Estimates, from a fitted model

Columns: ML-estimated electrical resistivity [μΩ cm]; ML-estimated bulk modulus [GPa]; ML-estimated highest optical phonon frequency [cm⁻¹]; ML-estimated nanoindentation hardness [GPa]; ML-estimated Debye characteristic temperature [K]
LiEuBi = 223 32.2 240 1.75 189
Hf3H = 43.5 114 880 4.04 252
ErHfScSi$_4$Ta = 59 130 430 8.6 415
GdPd$_5$ = 23.5 147 240 3.17 271
Cu$_3$Fe$_5$ = 17.2 132 280 2.70 368
AlCTm$_3$ = 105 92 400 6.1 336
Te$_2$TiTl [P$\bar{3}$m1] = 196 33.9 240 1.28 153
TbPtGe3 = 56 113 250 3.73 266
AuGa$_4$Ge$_2$Nd = 60 84 240 3.25 254
YbB$_{1.96}$C$_{0.04}$ = 72 176 820 13.4 460
O$_2$PbZn$_2$ = 53 75 530 2.97 224
Ge$_2$Pt$_2$Tb = 57 145 250 4.17 198
AuEuTl = 87 51 120 1.57 152
ScSi$_6$V$_6$ [P6/mmm] = 94 168 490 12.2 692
BaFe$_{1.75}$Ni$_{0.25}$As$_2$ [I4/mmm] = 344 68 270 3.86 291
CrLaOSb = 1950 69 420 3.45 238
LuGaGe = 47.4 84 240 3.29 276
CErGe$_2$Mo$_2$ = 97 163 560 5.00 346
Co$_2$NiSe$_4$ = 277 92 280 4.27 294
CaRh$_2$Sb$_2$ = 59 92 240 4.61 230
Al$_3$Ga$_4$MgMn$_6$Pd$_2$ = 108 107 350 5.8 376
Nb2.8V0.2CrS6 = 255 100 430 6.2 420
Co$_2$NiSn$_2$ = 37.4 155 290 7.5 351
Al$_3$CeNi = 53 89 360 5.6 369